Estimated by a model fitted to DFT

Q: What does ML-estimated DFT-HSE06 give for the complex formed by a Zn-on-In substitution and Li at an interstitial site in bixbyite In2O3?
A: The binding energy (positive if they attract) (between neutral defects) is 2.58 eV.

Task: estimate the surrogate DFT-HSE06 result for the complex formed by a Be-on-B substitution and Co at an interstitial site in hexagonal BN (remark: shallow levels aren't counted).
Answer: transition level above valence band (0/-1) 5.53 eV